# Surrogate-model predictions for real and hypothetical materials

With ML-r2SCAN, we obtain for Li3Zn (space group Pm-3m) a bulk modulus B of 23.3 GPa. Calculations on YZrRu2P2 (space group P-3m1) with ML-r2SCAN yield a bulk modulus B of 170 GPa. With ML-r2SCAN, we obtain for LaAu₅Zn (space group #119) a bulk modulus B of 113 GPa. Calculations on Cu₃NiS₄ (space group #121) with ML-r2SCAN yield a bulk modulus B of 92 GPa. Calculations on KTh₂(PO₄)₃ (space group #15) with ML-r2SCAN yield a bulk modulus B of 99 GPa. With ML-r2SCAN+rVV10, we obtain for NaHf₃N₄ (space group #221) a bulk modulus B of 244 GPa. Calculations on Cu2Ge2Mo3Pd3 (space group I4mm) with ML-r2SCAN yield a bulk modulus B of 199 GPa. Calculations on Rh₃PtZn₄ (space group #147) with ML-r2SCAN yield a bulk modulus B of 194 GPa.